Surrogate-model predictions

formula; method; remark; result
P6_3/m Nb3Te4(10-10)/Pnma dicobalt silicide (100); ML-r²SCAN+rVV10; -; work per unit area to separate the interface into two free surfaces 2.79 J/m^2
Pm-3m NbRh3(110)/I4/mcm Hf2Ge(112); ML-r²SCAN+rVV10; -; work per unit area to separate the interface into two free surfaces 4.81 J/m^2
zinc(0001)/rock salt-structured hafnium carbide (001); ML-r²SCAN+rVV10; this method has passed no lab check, and failed one on pairs that react; reversible work per unit area to separate the interface into two free surfaces 1.84 J/m^2
Fm-3m gold(110)/P4mm barium titanate (100); ML-r²SCAN+rVV10; this method failed a lab check: work of separation; work per unit area to separate the interface into two free surfaces 1.08 J/m^2
P6_3/mmc rhenium(10-10)/P3_121 beryllium fluoride (10-11); ML-r²SCAN+rVV10; this method failed a lab check: work of separation; work per unit area to separate the interface into two free surfaces 0.74 J/m^2
Pm-3m NdZn(111)/P6_3/mmc sodium arsenide (0001); ML-r²SCAN+rVV10; this method failed a lab check: work of separation; work per unit area to separate the interface into two free surfaces 1.31 J/m^2
P2_1/m hafnium tritelluride (001)/P-4m2 AlGaAs2(100) [zincblende (110)]; ML-r²SCAN+rVV10; this method failed a lab check: work of separation; work per unit area to separate the interface into two free surfaces 0.45 J/m^2
I-43d Sc4C3(110)/R-3m RbErS2(10-14); ML-r²SCAN+rVV10; -; work per unit area to separate the interface into two free surfaces 1.28 J/m^2
Fm-3m scandium monosulfide (100)/Pmmn Cu3Al(001); ML-r²SCAN+rVV10; -; work per unit area to separate the interface into two free surfaces 1.53 J/m^2
Pmmn ruthenium diboride (110)/Im-3m potassium(100); ML-r²SCAN+rVV10; -; work per unit area to separate the interface into two free surfaces 1.35 J/m^2
I4/mmm Mn2Au(110)/R-3c alumina(0001); ML-r²SCAN+rVV10; this method failed a lab check: work of separation; work per unit area to separate the interface into two free surfaces 1.51 J/m^2
Pm-3m PbTiO3(100) on I-4 ZnGa2Se4(100); ML-r²SCAN+rVV10; -; work per unit area to separate the interface into two free surfaces 0.34 J/m^2